Estimates from a network trained on simulations for materials that may not exist (not calculations).

CdGeAsP (space group I212121); ML-r²SCAN and r²SCAN+rVV10; largest ω_LO among the polar modes: 365 cm⁻¹
Ag2ZnI4 (space group Pnma, #62); ML-r²SCAN+rVV10 and r²SCAN; largest ω_LO among the polar modes: 190 cm⁻¹
C6H8Li2O4 (space group P-1, #2); ML-r²SCAN+rVV10 and r²SCAN; largest ω_LO among the polar modes: 3168 cm⁻¹
Ra3SnTeSe4 (space group Cmcm, #63); ML-r²SCAN and r²SCAN+rVV10; largest ω_LO among the polar modes: 264 cm⁻¹
IrAs3 (space group Im-3, #204); ML-DFT (r2SCAN); largest ω_LO among the polar modes: 287 cm⁻¹
KH3P2O6 (space group P-1); ML-DFT (r2SCAN); largest ω_LO among the polar modes: 2817 cm⁻¹
CaTiO3 (space group P4mm, #99); ML-DFT (r2SCAN); largest ω_LO among the polar modes: 867 cm⁻¹
Gd2Ti2O5S2 (space group I4/mmm, #139); ML-DFT (r2SCAN); largest ω_LO among the polar modes: 989 cm⁻¹
Cs2SCl6 (space group Fm-3m, #225); ML-r²SCAN and r²SCAN+rVV10; largest ω_LO among the polar modes: 371 cm⁻¹
Cu3In3SiSe8 (space group P-4, #81); ML-DFT (r2SCAN); largest ω_LO among the polar modes: 420 cm⁻¹
Ba2LuInS5 (space group Cmc21, #36); ML-r²SCAN+rVV10 and r²SCAN; largest ω_LO among the polar modes: 358 cm⁻¹
Rb2SeO4 (space group Pnma, #62); ML-DFT (r2SCAN); largest ω_LO among the polar modes: 905 cm⁻¹
MgV5O8 (space group I-4m2); ML-r²SCAN+U and HSE06; largest ω_LO among the polar modes: 721 cm⁻¹
AlTl2GaAg4Se8 (space group Cc, #9); ML-r²SCAN and r²SCAN+rVV10; largest ω_LO among the polar modes: 375 cm⁻¹
MgCu2Pt4O11 (space group Pm, #6); ML-DFT (r2SCAN); largest ω_LO among the polar modes: 712 cm⁻¹
SrTiN2 (space group P4/nmm, #129); ML-DFT (r2SCAN); largest ω_LO among the polar modes: 863 cm⁻¹
AgCuCl4 (space group C2/c); ML-r²SCAN and r²SCAN+rVV10; largest ω_LO among the polar modes: 336 cm⁻¹
CuMgAs2O7 (space group P-1, #2); ML-r²SCAN and HSE06; largest ω_LO among the polar modes: 984 cm⁻¹
BaCo3(P2O7)2 (space group P21/c); ML-r²SCAN+U and HSE06; largest ω_LO among the polar modes: 1234 cm⁻¹
Y3TlGa2Hg3Te12 (space group C2); ML-r²SCAN+rVV10 and r²SCAN; largest ω_LO among the polar modes: 224 cm⁻¹
BaCu4Si2PbS8 (space group C2/m, #12); ML-DFT (r2SCAN); largest ω_LO among the polar modes: 575 cm⁻¹
Na6H8C7N20 (space group Pmm2, #25); ML-DFT (r2SCAN); largest ω_LO among the polar modes: 3485 cm⁻¹
YLaO3 (space group R3m, #160); ML-DFT (r2SCAN); largest ω_LO among the polar modes: 612 cm⁻¹
SrAu2SiSe4 (space group I222); ML-r²SCAN+rVV10 and r²SCAN; largest ω_LO among the polar modes: 415 cm⁻¹